# Predictions of a model fitted to DFT for possibly hypothetical materials (not calculations)

[ML-r²SCAN] BiSnF7 (#14), 300 K: isotopically pure lattice thermal conductivity = 1.23 W/m·K